Learned estimates of DFT results for materials that may not exist (not calculations)

Within ML-r²SCAN+U on a learned potential's paths, vacancy-mediated oxygen self-diffusion in Ni₄BaO₈ [R3̄m] (ion charge: -2, path: the easiest) is found to have an Em of 1.45 eV.

Interstitial O in YB3O6 [C2/c] was studied in ML-r²SCAN with HSE06 band edges (remark: further charges may be stable), where its acceptor ionization energy (1-/0) equals 2.15 eV.

Pm-3m LaCd(111) on Fm-3m VN(100) was studied in ML-r²SCAN+rVV10 (remark: this method failed a lab check), where its work of separation W_sep equals 1.88 J m⁻².

Within ML-r²SCAN, AuSn₆CoScSr₂ [C2] is found to have a modulus of rigidity of 25.6 GPa.

Within ML-r²SCAN, the (10-11) surface of LaB4Cu [P-6m2] is found to have a workfunction of 3.31 eV.

Within ML-r²SCAN, largely disordered AuTi deposited on amorphous Al₂O₃, with 4.5 interfacial O atoms per nm² (remark: a learned potential made the glass; this method failed a lab check) is found to have a metal gate effective work function of 4.33 eV.

Within ML-r²SCAN, amorphous Si78Al22 oxide (remark: a learned potential made the glass) is found to have a ΔEf of -2.93 eV atom⁻¹.

Within ML-DD-RSH-CAM with spin-orbit coupling, TlNO₃ [Pnma] is found to have an estimated bandgap of 6.00 eV.

The (010) facet of C₁₂H₁₀N₁₀Zn [P1̄] (from the bulk band edges) was studied in ML-r²SCAN, where its VBM depth below vacuum equals 6.34 eV.

EuAu₃(CV)₆·3H₂O [P6₃/mcm] was studied in ML-r²SCAN+rVV10, where its K0 equals 149 GPa.

Within ML-r²SCAN+rVV10, the (110) facet of CdCa₂PoSe₂ [Cmc2₁] (from the bulk band edges) is found to have a VBM depth below vacuum of 5.25 eV.

The (021) facet of InNi₂La₂ [C2/c] was studied in ML-r²SCAN, where its workfunction equals 3.02 eV.

I4/mmm ZrH2(112) on I-42d AgAlS2(101) was studied in ML-r²SCAN+rVV10 with HSE06 band edges (remark: this method failed a lab check), where its n-type Schottky barrier equals 1.06 eV.

Within ML-r²SCAN+U and HSE06, CoMgSi₂O₆ orthopyroxene is found to have a static k value of 6.9.

Ga₂Be₂Se₃S₂ [P3̄m1] was studied in ML-r²SCAN and r²SCAN+rVV10, where its static k value equals 9.0.

TiBiB₂O₆ [C2/c] was studied in ML-r²SCAN+U, where its ΔHf equals -2.48 eV atom⁻¹.